Estimates from a network trained on simulations for possibly hypothetical materials (not first-principles results).

ML-r2SCAN+rVV10 run on Rb2PbCeSe4 (P2/m) finished: estimated energy gap = 0.53 eV
ML-r2SCAN run on BaRh5P2 (Immm) finished: estimated energy gap = 0.00 eV